Estimates, from a fitted model

Columns: ML-estimated maximum zone-centre phonon frequency [cm⁻¹]; ML-estimated formation enthalpy [eV per atom]; ML-estimated atomic volume Ω [Å³ per atom]; ML-estimated thermal conductivity λ [W/(m K)]
YAl3Bi4O12, 801 -2.4 13.07 1.62
K0.93Ca0.07FeMn0.02Zn0.01S1.98, 412 -1.0 24.7 2.99
selenium hexafluoride, 836 -1.6 14.77 1.47
Cl0.95Br0.05, 520 -0.13 28.1 1.09
NdTe4Ag, 168 -0.78 29.9 1.10
As2MgSn (I-42d), 301 -0.37 27.1 5.5
Mg2HoGe2, 280 -0.57 21.0 14.8
ZnMnTb2O6, 654 -2.9 11.23 2.21